Estimates, from a fitted model

Columns: ML-estimated H_V [GPa]; ML-estimated volume per atom [Å³]
GaSb₀.₈₄Bi₀.₁₆, 3.52 28.8
Cu3Ga, 3.57 12.45
TmNa₉Te₆, 0.87 31.1
LaSi₃Ag, 5.2 19.47
Sr4GdB12, 13.0 13.93
ScRh3B0.22C0.78, 5.8 13.22
Zn₃Al₂Si₆O₁₈, 10.4 12.40
Al₂C₃, 10.8 10.54
Be₄S (space group P4/nmm, tetragonal), 8.2 10.07
Sn₂Ca, 1.68 29.1
Cr₀.₂FeCo₁.₈Ge, 6.1 11.83
HfMg₆Sn₆, 2.30 23.6
Zr₁.₉₉Ni₂Sn₁.₀₁, 10.2 17.08
La₅Tm₃O₁₂, 7.0 16.20
Cu₂Ge₂S₃Se₃Zn, 3.25 21.1
CO₀.₆₈₆N₀.₂₉₄, 2.16 14.58
Te₃Pt₁₃, 2.25 16.54
Tb0.92Mg0.08B6, 23.6 9.76
CuBiSe2, 1.32 24.3
Co₂CuS₃, 3.06 15.53
Fe₀.₉Mn₀.₁Pt, 3.57 13.89
Ti₀.₅₃Zr₀.₄₇C, 26.0 11.76
Pt₁.₄₂₉Ir₀.₀₁₂Fe₁.₅₇Ni₀.₉₆₂Co₀.₀₂₇, 2.48 13.11
MgCeH₃, 4.35 12.77
Os2B, 15.5 11.42
V₆YB₄C₄, 18.2 9.95
HfAs4S12, 1.08 24.8
Nb₀.₈₂Ta₀.₀₈₅P₀.₀₁₅N₁.₀₈, 18.9 11.06
Al₂₀.₁Co₉.₉Cu₉.₆Fe₂₀.₄Ni₄₀ (space group Fm-3m, cubic), 2.79 11.92
AgErSrS₃ (space group Cmcm, orthorhombic), 2.26 22.7
CrO₁₂, 1.37 14.88